Q: What does ML-r2SCAN+rVV10 give for orthorhombic Ga2ORuS2 (101) in No. 57?
A: The surface energy is 0.84 J/m².